Within ML-r2SCAN, a (100) slab of cubic CaO3Ta (Pm-3m) is found to have an electron work function of 2.67 eV. Within ML-r2SCAN, a (100) slab of monoclinic Rh2Ti2Zn (C2/c) is found to have an electron work function of 4.10 eV. Within ML-r2SCAN, a (102) slab of tetragonal AlNbY (P4/nmm) is found to have an electron work function of 3.70 eV. A (20-1) slab of monoclinic Al2Ga3GeNi3 (C2) was studied in ML-r2SCAN, where its electron work function equals 4.55 eV. A (001) slab of tetragonal Ag2NiY2 (I4/mmm) was studied in ML-r2SCAN, where its electron work function equals 4.02 eV. Within ML-r2SCAN, a (100) slab of monoclinic GeSb2Sc6Se3 (C2/m) is found to have an electron work function of 3.58 eV. A (100) slab of cubic AsTm (Fm-3m) was studied in ML-r2SCAN, where its electron work function equals 4.09 eV. Within ML-r2SCAN, a (111) slab of cubic HgLi2Pb (F-43m) is found to have an electron work function of 3.36 eV. A (001) slab of orthorhombic Mo4OP2 (Pbam) was studied in ML-r2SCAN, where its electron work function equals 4.65 eV. Within ML-r2SCAN, a (010) slab of monoclinic C3Ti5Zn2 (P21/c) is found to have an electron work function of 3.86 eV. The (100) surface of CaMgCu4 (F-43m) was studied in ML-r2SCAN, where its electron work function equals 3.46 eV. Within ML-r2SCAN, a (201) slab of tetragonal Ag3Au2 (P4/mbm) is found to have an electron work function of 4.62 eV. Within ML-PBEsol, a (111) slab of orthorhombic AlCoLi2 (Pmmm) is found to have an electron work function of 3.11 eV. A (001) slab of tetragonal B18La2Sr (P4/mmm) was studied in ML-r2SCAN, where its electron work function equals 3.00 eV. A (001) slab of monoclinic CrGe2V (P21) was studied in ML-r2SCAN, where its electron work function equals 4.32 eV. Within ML-r2SCAN, a (100) slab of cubic CsNb2O6 (Fd-3m) is found to have an electron work function of 5.73 eV. Within ML-r2SCAN, a (213) slab of tetragonal Au4Bi (I4/mmm) is found to have an electron work function of 4.61 eV. A (100) slab of tetragonal BiBrY (P4/nmm) was studied in ML-r2SCAN+rVV10, where its electron work function equals 3.74 eV. Within ML-r2SCAN, a (012) slab of orthorhombic MgNi2Sr (Pmma) is found to have an electron work function of 3.02 eV. A (100) slab of cubic Co2GaGe (Fm-3m) was studied in ML-PBEsol, where its electron work function equals 4.59 eV. The (0001) surface of Hf2GaC (P63/mmc) was studied in ML-LDA, where its electron work function equals 4.80 eV. The (31-1) surface of ZrNbMn4 (C2/m) was studied in ML-r2SCAN, where its electron work function equals 3.95 eV. Within ML-r2SCAN, a (01-12) slab of trigonal CoPt12Sb3Y2 (P3) is found to have an electron work function of 4.59 eV. Within ML-r2SCAN, a (001) slab of tetragonal CaGaO3ScSnSr (P4/nmm) is found to have an electron work function of 1.77 eV. Within ML-PBEsol, a (010) slab of orthorhombic B4La3 (Immm) is found to have an electron work function of 2.79 eV. A (101) slab of orthorhombic Co2Ga3Zr3 (Cmcm) was studied in ML-r2SCAN+rVV10, where its electron work function equals 3.96 eV. Within ML-r2SCAN, the (321) surface of Zn (Im-3m) is found to have an electron work function of 4.20 eV. Within ML-r2SCAN, a (01-12) slab of rhombohedral Al15Sn2Sr2 (R-3m) is found to have an electron work function of 3.74 eV. A (10-1) slab of triclinic LaRhSr3 (P1) was studied in ML-r2SCAN+rVV10, where its electron work function equals 2.59 eV. A (10-12) slab of hexagonal CaTl2 (P63/mmc) was studied in ML-r2SCAN, where its electron work function equals 3.39 eV. The (31-1) surface of Nd4Cu9Se6N2Cl8 (P2/m) was studied in ML-r2SCAN, where its electron work function equals 4.94 eV. A (010) slab of monoclinic MoNbSe5 (P21/m) was studied in ML-r2SCAN+rVV10, where its electron work function equals 5.08 eV.